tetragonal CdZn(OCN)4 in I-4
functional: ML-r²SCAN
electron effective mass: 2.56 m_0

CaCuCrSe3 in P21/m
functional: ML-r²SCAN
electron effective mass: 1.81 m_0

monoclinic Rb3NaPa2Te6 in C2/m
functional: ML-r²SCAN+rVV10
electron effective mass: 20.2 m_0

triclinic In2ReBr4Cl2 in P-1
functional: ML-r²SCAN+U
electron effective mass: 3.5 m_0

hexagonal Re3MoSe2S6 in P-6m2
functional: ML-r²SCAN+rVV10
electron effective mass: 0.75 m_0

Sr3Sn2TiO9 in P-3m1
functional: ML-r²SCAN
electron effective mass: 1.17 m_0

FrHgRhCl6 in P312
functional: ML-r²SCAN+rVV10
electron effective mass: 5.3 m_0

monoclinic Ba6Zr3Te4Se2O6 in P21/c
functional: ML-r²SCAN+rVV10
electron effective mass: 0.77 m_0

cubic NaCaCrH6 in F-43m
functional: ML-r²SCAN
electron effective mass: 0.92 m_0

trigonal Lu4AlSn3HO14 in P312
functional: ML-r²SCAN
electron effective mass: 0.40 m_0

orthorhombic Lu4Ti3Cu4PbS12 in Cmcm
functional: ML-r²SCAN
electron effective mass: 1.67 m_0

triclinic C14H18FClN2 in P-1
functional: ML-r²SCAN+rVV10
electron effective mass: 6.6 m_0

Cs2NbSeBr5 in I4mm
functional: ML-r²SCAN+rVV10
electron effective mass: 1.58 m_0

La2MgSiO6 in R-3
functional: ML-r²SCAN
electron effective mass: 1.72 m_0

monoclinic Be4AgTe3Au7Se3O19 in Cm
functional: ML-r²SCAN+rVV10
electron effective mass: 0.89 m_0

monoclinic Cr2Ni3W3F24 in P21/c
functional: ML-r²SCAN+U
electron effective mass: 21.6 m_0

rhombohedral Bi2MnSnS6 in R3
functional: ML-r²SCAN+rVV10
electron effective mass: 0.74 m_0

SrCaPt2Se2S2 in R3
functional: ML-r²SCAN+rVV10
electron effective mass: 0.56 m_0

orthorhombic CGaCrO4 in Imma
functional: ML-r²SCAN+U
electron effective mass: 2.73 m_0

triclinic C12H9Br4N2O2 in P-1
functional: ML-r²SCAN+rVV10
electron effective mass: 6.7 m_0

hexagonal Ca3Sb2TeCl2O7 in P-62c
functional: ML-r²SCAN
electron effective mass: 0.70 m_0

UHSeI in R3m
functional: ML-r²SCAN+rVV10
electron effective mass: 4.8 m_0

orthorhombic BaAgScSe3 in Pnma
functional: ML-r²SCAN
electron effective mass: 0.96 m_0

Ba2Mg2As2O in C2/m
functional: ML-r²SCAN
electron effective mass: 0.38 m_0

monoclinic Nd2NH3 in C2/m
functional: ML-r²SCAN
electron effective mass: 0.70 m_0

rhombohedral NiSbO3 in R-3
functional: ML-r²SCAN+U
electron effective mass: 0.51 m_0

monoclinic Sr2GaTiS5 in Pm
functional: ML-r²SCAN+rVV10
electron effective mass: 2.01 m_0

monoclinic BaSi2Ge4H6Se2O2 in P21/c
functional: ML-r²SCAN+rVV10
electron effective mass: 0.45 m_0

tetragonal C3H12GaP in I-4
functional: ML-r²SCAN+rVV10
electron effective mass: 0.81 m_0

monoclinic RhSb2 in P21/c
functional: ML-HSE06 + spin-orbit coupling
electron effective mass: 0.44 m_0

monoclinic Y2PtO5 in C2/m
functional: ML-r²SCAN
electron effective mass: 1.89 m_0

orthorhombic SrZr4N6 in Cmcm
functional: ML-r²SCAN
electron effective mass: 0.77 m_0